Machine-learning estimates, not calculations

Q: What does estimated r2SCAN+rVV10 give for the tetragonal TaO2(100)/tetragonal TiSb2(112) interface?
A: The work of separation per unit area is 1.44 J/m2.

Task: estimate the estimated r2SCAN+rVV10 result for the hexagonal Hf2S(10-12)/tetragonal ZnF2(110) interface (remark: this method failed a lab check: work of separation).
Answer: work of separation per unit area 2.34 J/m2

Q: What does estimated r2SCAN+rVV10 give for I4/mmm Pa(110) on F-43m ZnSe(110) (remark: this method failed a lab check: work of separation)?
A: The work of separation per unit area is 1.99 J/m2.

Q: What does estimated r2SCAN+rVV10 give for Pm-3m HoHg(110) on P63/mmc Tc(10-10)?
A: The work of separation per unit area is 3.35 J/m2.

Q: What does estimated r2SCAN+rVV10 give for P213 PtAl(110) on I4/mcm Fe2B(101)?
A: The work of separation per unit area is 3.7 J/m2.

Task: estimate the estimated r2SCAN+rVV10 result for the monoclinic MgWO4(110)/rhombohedral InBO3(10-14) interface.
Answer: work of separation per unit area 1.58 J/m2

Q: What does estimated r2SCAN+rVV10 give for I-42d CuAlS2(101) on I4/mmm Ba2ZrO4(110)?
A: The work of separation per unit area is 1.24 J/m2.

Q: What does estimated r2SCAN+rVV10 give for the tetragonal SrNb4O6(001)/tetragonal W2B(211) interface?
A: The work of separation per unit area is 1.84 J/m2.

Q: What does estimated r2SCAN+rVV10 give for the orthorhombic Mo2C(111)/trigonal SiTe2(01-11) interface?
A: The work of separation per unit area is 3.02 J/m2.

Task: estimate the estimated r2SCAN+rVV10 result for Fm-3m Co(100) on I41/amd WB(112).
Answer: work of separation per unit area 4.82 J/m2

Q: What does estimated r2SCAN+rVV10 give for P6/mmm YGa2(0001) on Pm-3m NbO(100)?
A: The work of separation per unit area is 2.73 J/m2.

Task: estimate the estimated r2SCAN+rVV10 result for P4/mmm CoPt(101) on P4/mbm Nb3B2(111).
Answer: work of separation per unit area 4.6 J/m2

Task: estimate the estimated r2SCAN+rVV10 result for P63/mmc Pt2Si3(0001) on P4/mmm FePd(001).
Answer: work of separation per unit area 3.95 J/m2

Task: estimate the estimated r2SCAN+rVV10 result for the tetragonal PbTiO3(100)/wurtz-kesterite Ag2ZnSiS4(010) interface.
Answer: work of separation per unit area 0.61 J/m2

Task: estimate the estimated r2SCAN+rVV10 result for the rhombohedral KErS2(0001)/fergusonite PrNbO4(22-1) interface.
Answer: work of separation per unit area 0.29 J/m2

Task: estimate the estimated r2SCAN+rVV10 result for the tetragonal Mo2B(001)/cubic SrTl(100) interface.
Answer: work of separation per unit area 2.85 J/m2

Task: estimate the estimated r2SCAN+rVV10 result for the cubic VN(100)/anti-ThCr2Si2-type Gd2BiO2(101) interface.
Answer: work of separation per unit area 1.28 J/m2

Task: estimate the estimated r2SCAN+rVV10 result for the interface between Au(001) and CoSi2(110) (fluorite type) (remark: this method has passed no lab check, and failed one on pairs that react).
Answer: interface separation energy 2.66 J/m2

Q: What does estimated r2SCAN+rVV10 give for the orthorhombic PdSi(101)/Pu2C3-type Y2C3(100) interface?
A: The work of separation per unit area is 2.02 J/m2.

Task: estimate the estimated r2SCAN+rVV10 result for Os(0001) on HfC(001) (rock salt structure) (remark: this method has passed no lab check, and failed one on pairs that react).
Answer: interface separation energy 3.42 J/m2

Q: What does estimated r2SCAN+rVV10 give for Pm-3m MgPd(111) on Pmmn Cu3Al(100)?
A: The work of separation per unit area is 2.81 J/m2.

Q: What does estimated r2SCAN+rVV10 give for the tetragonal CaMoO4(001)/orthorhombic MgSiN2(010) interface?
A: The work of separation per unit area is 1.9 J/m2.

Q: What does estimated r2SCAN+rVV10 give for the cubic TiRu(110)/rhombohedral RbLaO2(0001) interface (remark: this method failed a lab check: work of separation)?
A: The work of separation per unit area is 0.51 J/m2.

Q: What does estimated r2SCAN+rVV10 give for the tetragonal CoPt(100)/γ-Sr2GeSe4(100) interface (remark: this method failed a lab check: work of separation)?
A: The work of separation per unit area is 1.6 J/m2.

Task: estimate the estimated r2SCAN+rVV10 result for the tetragonal AgInS2(101)/rhombohedral GeTe(11-20) interface.
Answer: work of separation per unit area 0.49 J/m2

Task: estimate the estimated r2SCAN+rVV10 result for the orthorhombic Pt2Ge3(100)/cubic NbRuSb(110) interface (remark: this method failed a lab check: work of separation).
Answer: work of separation per unit area 2.9 J/m2

Q: What does estimated r2SCAN+rVV10 give for the cubic ZrB12(111)/cubic BaF2(111) interface (remark: this method failed a lab check: work of separation)?
A: The work of separation per unit area is 0.7 J/m2.

Q: What does estimated r2SCAN+rVV10 give for the tetragonal SrNb4O6(001)/rhombohedral KDyS2(10-14) interface (remark: this method failed a lab check: work of separation)?
A: The work of separation per unit area is 1.28 J/m2.

Q: What does estimated r2SCAN+rVV10 give for the fcc Au(110)/palmierite-type Ba3V2O8(0001) interface (remark: this method failed a lab check: work of separation)?
A: The work of separation per unit area is 0.52 J/m2.

Q: What does estimated r2SCAN+rVV10 give for P42/mnm TaO2(100) on Ccce AuSn4(001)?
A: The work of separation per unit area is 0.41 J/m2.

Q: What does estimated r2SCAN+rVV10 give for the γ′-Cu3Al(021)/orthorhombic AlInN2(010) [wurtzite (10-10)] interface (remark: this method failed a lab check: work of separation)?
A: The work of separation per unit area is 2.08 J/m2.

Task: estimate the estimated r2SCAN+rVV10 result for Pnnm NiSb2(010) on P4mm BaTiO3(100) (remark: this method failed a lab check: work of separation).
Answer: work of separation per unit area 0.68 J/m2